tetragonal FePt(101) on top of trigonal Mg4Ta2O9(0001) was studied in ML-r²SCAN+rVV10 with HSE06 band edges (remark: this method failed a lab check), where its electron Schottky barrier equals 2.45 eV.